Surrogate-model predictions

* 3C-carborundum, migration of the Mn$_{Si}$–V$_{Si}$ pair, q=-1: surrogate HSE06 migration barrier 4.64 eV
* alpha-gallium mononitride, Nb$_{Ga}$-In$_{Ga}$ associate: ML-HSE06 binding energy E$_{b}$ for In$_{Ga}^{×}$ + Nb$_{Ga}^{•}$ ⇌ (In$_{Ga}$–Nb$_{Ga}$)$^{•}$ (> 0 is attractive) 0.11 eV
* wurtzite zinc monoxide (space group P6$_{3}$mc), Mo$_{Zn}$-Al$_{Zn}$ associate: surrogate HSE06 (remark: shallow levels aren't counted) trap depth E$_{c}$ − E$_{t}$ (2+/1+) 0.2 eV
* elemental silicon-I, Sc$_{Si}$-N$_{Si}$ associate: surrogate HSE06 binding energy E$_{b}$ for neutral defects (> 0 is attractive) 2.26 eV
* α-aluminum(III) oxide, Nb$_{Al}$-Ca$_{Al}$ associate: ML-HSE06 binding energy E$_{b}$ for Ca$_{Al}$′ + Nb$_{Al}^{••}$ ⇌ (Ca$_{Al}$–Nb$_{Al}$)$^{•}$ (> 0 is attractive) 1.13 eV
* wurtzite AlN (space group P63mc), Fe on Al's site next to Y on Al's site: ML-predicted HSE06 binding energy E$_{b}$ for Fermi energy at the valence band edge (> 0 is attractive) 0.12 eV
* ferroelectric orthorhombic hafnium(IV) oxide, W$_{Hf}$-Br$_{O}$ associate: ML-estimated HSE06 binding energy E$_{b}$ for Br$_{O}^{•}$ + W$_{Hf}^{••}$ ⇌ (Br$_{O}$–W$_{Hf}$)$^{•••}$ (> 0 is attractive) 0.05 eV
* zinc-blende GaSb (space group F-43m), I on Sb's site next to interstitial Ni: ML-estimated HSE06 binding energy E$_{b}$ for Fermi energy at the conduction band edge (> 0 is attractive) 0.18 eV
* m-zirconium(IV) oxide, V$_{Zr}$-Sn$_{Zr}$ associate: ML-estimated HSE06 binding energy E$_{b}$ for Sn$_{Zr}^{×}$ + V$_{Zr}^{×}$ ⇌ (Sn$_{Zr}$–V$_{Zr}$)$^{×}$ (> 0 is attractive) 0.18 eV
* CuAu-I ordered InGaAs$_{2}$, Be$_{i}$-Si$_{Ga}$ associate, atomically ordered alloy: surrogate HSE06 (remark: shallow levels aren't counted) trap level E$_{t}$ − E$_{v}$ (3+/1+) 0.28 eV
* SnO (space group P4/nmm), Hf migration by the interstitial mechanism, tetragonal, charge +3: ML-HSE06 migration barrier 1.35 eV
* hexagonal lanthanum sesquioxide, migration of the Si$_{O}$–V$_{O}$ pair, q=0: estimated r2SCAN migration barrier 2.08 eV
* BN (space group F-43m), Ga on B's site next to interstitial H: surrogate HSE06 binding energy E$_{b}$ for Ga$_{B}^{×}$ + H$_{i}^{•}$ ⇌ (Ga$_{B}$–H$_{i}$)$^{•}$ (> 0 is attractive) 0.45 eV
* cubic diindium trioxide, Mn$_{i}$-Hf$_{In}$ associate: surrogate HSE06 binding energy E$_{b}$ for Hf$_{In}^{•}$ + Mn$_{i}^{••}$ ⇌ (Hf$_{In}$–Mn$_{i}$)$^{•••}$ (> 0 is attractive) -0.74 eV
* zinc-blende InP (space group F-43m), Hf on In's site next to Sb on In's site: ML-predicted HSE06 binding energy E$_{b}$ for Hf$_{In}^{•}$ + Sb$_{In}^{••}$ ⇌ (Hf$_{In}$–Sb$_{In}$)$^{•••}$ (> 0 is attractive) -0.56 eV
* alpha-quartz silicon(IV) oxide, Na$_{i}$-Ca$_{Si}$ associate: estimated HSE06 (remark: shallow levels aren't counted) trap level E$_{t}$ − E$_{v}$ (1+/0) 1.57 eV
* cubic gallium monoarsenide, Ga$_{i}$-F$_{As}$ associate: ML-estimated HSE06 (remark: shallow levels aren't counted) trap depth E$_{c}$ − E$_{t}$ (3+/1+) 1.31 eV
* β-Si3N4 (space group P63/m), Si on N's site next to Sn on Si's site: estimated HSE06 binding energy E$_{b}$ for Fermi energy at the conduction band edge (> 0 is attractive) 0.51 eV
* cubic zinc monoselenide, Zn$_{i}$-Ge$_{Zn}$ associate: ML-estimated HSE06 binding energy E$_{b}$ for neutral defects (> 0 is attractive) 0.84 eV
* indium gallium zinc oxide (space group P2/m), Co$_{i}$-V$_{O}$ associate, atomically ordered alloy: surrogate HSE06 binding energy E$_{b}$ for V$_{O}^{•}$ + Co$_{i}^{•}$ ⇌ (V$_{O}$–Co$_{i}$)$^{••}$ (> 0 is attractive) 0.38 eV
* Si2N2O (space group Cmc21), Hf on Si's site next to a vacancy of Si: ML-estimated HSE06 (remark: shallow levels aren't counted) trap level E$_{t}$ − E$_{v}$ (0/1−) 2.44 eV
* hafnium zirconate (space group Pc), O$_{Zr}$-Cu$_{Zr}$ associate, atomically ordered alloy: ML-estimated HSE06 binding energy E$_{b}$ for Cu$_{Zr}$′ + O$_{Zr}^{×}$ ⇌ (Cu$_{Zr}$–O$_{Zr}$)′ (> 0 is attractive) 0.94 eV
* β-gallium sesquioxide, Ni$_{i}$-Zn$_{Ga}$ associate: surrogate HSE06 (remark: shallow levels aren't counted) trap level E$_{t}$ − E$_{v}$ (2+/1+) 0.22 eV
* zircon-type ZrSiO$_{4}$, As$_{i}$ migration, q=+5: estimated r2SCAN migration barrier 1.33 eV